Calculated results with some random noise added

monoclinic HfO2, silicon at the hafnium position paired with scandium at the hafnium position / approximate hybrid DFT (HSE06) (remark: the host may rearrange around Sc_Hf–Si_Hf(+1)) / donor level (0/+1) above Ev: 0.63 eV
monoclinic HfZrO4 (Pc), yttrium at the hafnium position paired with tungsten at the hafnium position, ordered alloy phase / approximate hybrid DFT (HSE06) / pairing energy for W_Hf^• + Y_Hf′ → (W_Hf–Y_Hf)^× (energy cost of separating the pair): 0.68 eV